Mg3AgIr12 (P-1) | ML-r2SCAN meta-GGA | bulk modulus: 254 GPa
SrPdAs (P-6m2) | ML-r2SCAN meta-GGA | bulk modulus: 71 GPa
Cr14H28PtN2O12 (P-1) | ML-r2SCAN+U+rVV10 | bulk modulus: 57 GPa
YCd2Ga2 (P4/nmm) | ML-r2SCAN meta-GGA | bulk modulus: 72 GPa
NbZnRu3Rh6 (P21/c) | ML-r2SCAN meta-GGA | bulk modulus: 269 GPa
Sn5Co24FeO30 (C2/m) | ML-r2SCAN+U | bulk modulus: 144 GPa
ZrVBi (I4/mmm) | ML-r2SCAN meta-GGA | bulk modulus: 84 GPa
V12SiSnSb2 (Pnma) | ML-r2SCAN meta-GGA | bulk modulus: 169 GPa